Formula  Space group  System  Functional  Remark  Result
YPd14In  P4/mmm, tetragonal  -  ML-DFT (r2SCAN)  -  plasma energy 3.8 eV
Lu2Zn2O5  P42/m  -  ML-DFT (r2SCAN)  -  me* 0.4 m_0
Sr4Ga6O12Se  I-43m, cubic  -  ML-DFT (r2SCAN)  -  modulus of elasticity in shear 22 GPa
PtN2Te2  C2/m  Te vacancy  ML-DD-RSH-CAM  further charges may be stable  (1-/0) acceptor level above the valence band 0.9 eV
LaSn3SiP3S12  P1, triclinic  -  ML-hybrid DFT (HSE06)  -  estimated band-gap energy 2.7 eV
MoS2 monolayer in contact with Ni (100)  -  -  ML-r2SCAN+rVV10 with HSE06 band edges  this method failed a lab check  electron barrier height 0.8 eV
Au3Be on amorphous Al2O3  -  -  ML-DFT (r2SCAN)  a learned potential made the glass  rigid work of separation 1.5 J m⁻²
KMg4NbMo6O18  P1, triclinic  (11-1) slab  ML-DFT (r2SCAN)  -  surface energy σ 1.1 J m⁻²
Y10Sn8PdPt6Rh  Pm, monoclinic  -  ML-DFT (r2SCAN)  -  incompressibility 100 GPa
Fr2KScCl6  Fm-3m  -  ML-r2SCAN+rVV10  -  mh* 3.2 m_0
Al2O3 covered by crystalline Mo3NbC4  -  -  ML-DFT (r2SCAN)  a learned potential made the glass  rigid work of separation 0.9 J m⁻²
SrMg2Sb2  P-3m1, trigonal  -  ML-r2SCAN and r2SCAN+rVV10  -  total (electronic + ionic) dielectric constant 13
Sb2As2Te5S  R3m, rhombohedral  -  ML-DFT (r2SCAN)  -  incompressibility 25 GPa
Nd2CrS  Cmcm, orthorhombic  -  ML-r2SCAN+rVV10  4f levels left out  estimated band-gap energy 0.0 eV
orthorhombic SiS2 (010) on top of cuprite Cu2O (111)  -  -  ML-r2SCAN+rVV10 with HSE06 band edges  -  barrier height for holes going from the film to the substrate -2.1 eV
Ca2Au3  Immm, orthorhombic  (015) slab  ML-DFT-PBEsol  -  E_vac − EF 3.3 eV
GaN (000-1) with a Rh2P overlayer  -  -  ML-DFT (r2SCAN)  -  γ_int 2.0 J m⁻²
Ba2MgAg3As4  P-4m2, tetragonal  (101) slab  ML-DFT (r2SCAN)  -  E_vac − EF 3.3 eV
Pnma Co2Si(100) on F-43m GaSb(110)  -  -  ML-r2SCAN+rVV10 with HSE06 band edges  this method failed a lab check  electron barrier height 0.5 eV
B2 TbMg (110) on top of SnSe (010) (Cmcm), lattice match 2  -  -  ML-r2SCAN+rVV10  this method failed a lab check  interface separation energy 1.7 J m⁻²
Os impurity in Pt at T = 700 K  -  -  ML-DFT (r2SCAN)  -  free energy change per solute atom on segregation from the bulk to grain boundaries 0.0 eV
non-crystalline Si13As37Sb19Te31 (at.%)  -  -  ML-r2SCAN+D3  a learned potential made the glass  ΔEf 0.1 eV per atom
Mg2GeO4  Imma  N on O's site, in the growth that favours it most  ML-r2SCAN with HSE06 band edges  further charges may be stable  defect formation energy E^f for a mid-gap Fermi level 3.1 eV
YNbO4  I41/amd, tetragonal  (100) slab  an ML model of the study of adsorption in HSE06 (starting from r2SCAN's structures)  -  energy of adsorption of OH from the Heyd–Scuseria–Ernzerhof (HSE06) functional 2.4 eV
ZnP  Pbca  -  ML-hybrid DFT (HSE06)  -  estimated band-gap energy 1.3 eV
NbSc  P21/m, monoclinic  (11-2) slab  ML-DFT-PBEsol  -  E_vac − EF 3.9 eV
Sr3Zn2Ge8Pd2Rh4  C2/m, monoclinic  -  ML-DFT (r2SCAN)  -  incompressibility 101 GPa
Sr2ZnSe3  Pnma, orthorhombic  -  ML-hybrid DFT (HSE06)  -  estimated band-gap energy 2.8 eV
AgScS2  R-3m, rhombohedral  -  ML-QSGW  -  estimated band-gap energy 3.1 eV
Bi2O3 (010) (bismite structure) with a NiAl (110) overlayer  -  -  ML-r2SCAN+rVV10 with HSE06 band edges  -  electron barrier height 1.1 eV
CaTi8Se16  P-3m1, trigonal  -  ML-r2SCAN+rVV10  -  modulus of elasticity in shear 26 GPa
LaGdHf2O7  Imma, orthorhombic  -  ML-hybrid DFT (HSE06)  -  estimated band-gap energy 5.6 eV